# Values estimated by a neural network for known or invented materials (not simulated directly)

V2PdC in R-3m
functional: ML-r2SCAN
estimated E_gap: 0.00 eV

Pd₃Sn₂As (palladium tin arsenide) in Cmcm
functional: ML-r2SCAN+rVV10
shear modulus: 35.5 GPa